Estimates, from a fitted model

Columns: ML-estimated highest phonon frequency [cm⁻¹]; ML-estimated melting temperature T_m [K]; ML-estimated enthalpy of formation [eV/atom]; ML-estimated volume per atom [Å³]; ML-estimated elastic modulus [GPa]
Rb2Ru2Pt (P-3m1): 410 960 0.14 30.9 31.5
Fe2.992O3.5S0.5: 710 1500 -1.48 11.17 122
LaAgN2: 630 1500 -0.64 15.44 141
K2Pt0.9Co0.1Cl6: 350 730 -1.42 25.6 20.3
HgH9C4Cl3 (P21/m): 3000 290 -0.22 12.79 11.2
CuRh2S3.95Se0.05: 390 1400 -0.51 16.76 89
LaPtGe3: 240 1500 -0.79 20.0 125
BrF (bromine monofluoride): 490 250 -0.58 21.9 15.4
TiGeO4: 860 1600 -2.60 10.06 262
CuAs2Se4 (P42/mbc): 270 670 -0.18 24.0 28.7
Li3ZrAl3GeC3: 680 1600 -0.46 12.59 202
Li2ReH9: 2000 550 -0.20 8.49 38.7
Rb3AsO4 (rubidium arsenate): 810 1200 -1.96 19.77 33.5
MgCu2O4: 680 1400 -1.30 10.07 165
Zr2InGaS7: 410 1400 -1.34 22.8 58
Co1.33V1.67O4: 660 1900 -2.12 10.26 169